Estimated by a model fitted to DFT

The nearest-neighbour pair of Cu at a site normally held by Hf and an extra Na atom between lattice sites in monoclinic HfO2 was studied in ML-predicted HSE06 (remark: shallow levels aren't counted), where its ε(0/-1) referenced to the valence band edge equals 1.67 eV.
A single Mg atom replacing Al adjacent to the Co_i defect in sapphire (Al2O3) was studied in estimated HSE06 (remark: shallow levels aren't counted), where its E(+2/+1) − E_VBM equals 1.47 eV.